Estimates, from a fitted model

Columns: ML-estimated static dielectric constant; ML-estimated band gap [electron volts]; ML-estimated Debye temperature [K]; ML-estimated incompressibility [GPa]; ML-estimated total thermal conductivity [W/mK]
Ba3Ta4Cu2O15 | 27.5 2.49 363 124 2.04
Pb0.87Sn0.13Te | 437 0.18 174 41.3 1.57
Sc7AlO12 | 14.7 6.15 689 187 7.1
GdHg4B3O10 | 10.8 3.09 253 92 1.51
Si0.25Sn0.75O2 | 12.5 4.25 593 216 26.3
Ca3Cu2Fe2O5Se2 | 18.6 1.03 355 94 3.46
Be0.15Mg0.85O | 9.9 7.71 920 165 14.4
ErTiPO6 | 14.9 3.61 513 134 3.21
ScTiTaO6 | 39.5 3.68 576 185 4.79
SrZr0.4C0.6O3 | 16.4 5.52 444 98 1.95
Ta0.24Nb0.76AgO3 | 239 2.78 370 150 1.30
AgBiMoWS8 | 22.7 1.29 208 39.5 1.27
Al6Ni4SO12 (I-43m) | 7.4 3.71 639 171 6.1
Pb0.8Cd0.2F2 | 25.3 5.41 223 62 0.80
Tb0.05Bi0.95PO4 | 21.9 4.05 337 73 1.92
K0.3Cs0.7PO3 | 6.3 7.06 264 26.6 1.10
KH5O6C6N2 | 4.46 3.10 295 15.2 2.32
CeV2H2O6 (P-3m1) | 18.1 1.55 443 103 2.25
Sr2Dy2ZnGe2O10 | 13.6 4.69 420 117 1.89
EuPbTaO6 | 22.3 2.99 342 143 3.49
sodium metazirconate | 14.3 5.58 528 82 4.18
SrSiSnO5 | 14.5 5.11 465 110 3.00
K2CeGeO5 | 10.7 3.65 365 67 2.62
CaGeAlHO5 | 9.3 5.90 615 118 3.56